Learned estimates of DFT results for known or invented materials (not first-principles results)

ML-r2SCAN+rVV10 run on HfAc2Ge3 (No. 69) finished: predicted E_g = 0.00 eV
ML-r2SCAN with hybrid band edges run on amorphous Sc0.5La0.5O1.09N0.27 on 4H-SiC (remark: a learned potential made the glass; this method failed a lab check) finished: conduction-edge offset (barrier for electrons) = 0.12 eV
ML-HSE06 hybrid DFT run on a-TaSiYTiON (14.1 at.% Ta, 12 at.% Si, 6 at.% Y, 3.2 at.% Ti, 44.6 at.% O and 20.1 at.% N) (remark: a learned potential made the glass) finished: predicted band gap (tail states included) = 3.40 eV
ML-r2SCAN meta-GGA run on Sr4Ca2Sn9O24 (No. 12), temperature: 300 finished: κ_L (avg., isotopically pure, 300 K, r2SCAN-BTE) = 4.8 W m⁻¹ K⁻¹